# Learned estimates of DFT results for materials that may not exist

formula & space group & theory & result \\
\hline
NaAcTeSe & R3m & ML-r2SCAN and r2SCAN+rVV10 & optical dielectric constant 5.60 \\
Hg5Be7S12 & P-3m1 & ML-r2SCANh & optical dielectric constant 5.94 \\
Ag2SnCO2F6 & P-1 & ML-HSE06, on the structure from r2SCAN & ε_∞ (HSE06) 2.33 \\
CsIn5S8 & C2/m & ML-DFT-r2SCAN & optical dielectric constant 6.26 \\
Ba2P3O8(OH) & P2_1/m & ML-DFT-HSE06 & optical dielectric constant 2.57 \\
NaAgFe2F8 & Amm2 & ML-DFT-r2SCAN & r2SCAN high-frequency relative permittivity 2.77 \\
TiNbAsO6 & P-1 & ML-DFT-r2SCAN & optical dielectric constant 5.39 \\
C15H16O2S & P-1 & ML-DFT-HSE06 & optical dielectric constant 2.86 \\
SrCa(BO3)2 & R-3 & ML-DFT-r2SCAN & optical dielectric constant 2.94 \\
Ba4NiTa10O30 & C2 & ML-r2SCAN+U and HSE06 & optical dielectric constant 4.27 \\
Ba2AuBiO4 & P4/mmm & ML-DFT-HSE06 & optical dielectric constant 4.71 \\
MnP2O8 & C2/c & ML-DFT-HSE06 & optical dielectric constant 3.48 \\
InSbO4 & P3121 & ML-DFT-r2SCAN & optical dielectric constant 3.29 \\
Sr2Pb3O8 & Ama2 & ML-r2SCANh & optical dielectric constant 4.27 \\
RbNa2Sc2AgSe4S & R-3m & ML-DFT-r2SCAN & r2SCAN high-frequency relative permittivity 6.10 \\
Sc3SbO7 & P-1 & ML-DFT-r2SCAN & optical dielectric constant 4.30 \\
CsAlPo2 & C2/c & ML-DFT-r2SCAN & r2SCAN high-frequency relative permittivity 5.37 \\
LuGdO3 & Pnma & ML-DFT-r2SCAN & r2SCAN high-frequency relative permittivity 4.32 \\
CdSb & Pbca & ML-DFT-r2SCAN & optical dielectric constant 20.8 \\
Mg2Zn3TeS4 & Cmc2_1 & ML-DFT-r2SCAN & r2SCAN high-frequency relative permittivity 5.05 \\
Mn3Co8Sn9Se24S8 & P21 & ML-DFT-HSE06 & optical dielectric constant 9.4 \\
CsZnBP2O8 & P-1 & ML-DFT-HSE06 & optical dielectric constant 2.38 \\
K2CoSiO4 & Pca21 & ML-DFT-r2SCAN & r2SCAN high-frequency relative permittivity 2.83 \\
RbPbLaBr6 & P-31c & ML-HSE06, on the structure from r2SCAN+rVV10 & ε_∞ (HSE06) 3.11 \\
BeGa5Cu3SnS12 & C2/c & ML-DFT-HSE06 & optical dielectric constant 6.48 \\
Sn3N4 & Pbam & ML-DFT-r2SCAN & optical dielectric constant 7.26 \\
C8H20BNaO4 & P2_12_12 & ML-DFT-HSE06 & optical dielectric constant 2.15 \\
AgCu2PSe4 & Cm & ML-DFT-r2SCAN & optical dielectric constant 11.5 \\
Zr2WO6 & P-1 & ML-DFT-HSE06 & optical dielectric constant 5.81 \\
NaReSiO6 & P2_1 & ML-r2SCAN and PBEsol+U & optical dielectric constant 3.05 \\
Sr2InNpS6 & P2_1/c & ML-r2SCAN+U and HSE06 & optical dielectric constant 6.55 \\
Tl3SbTe3 & P2_13 & ML-DFT-r2SCAN & r2SCAN high-frequency relative permittivity 16.3 \\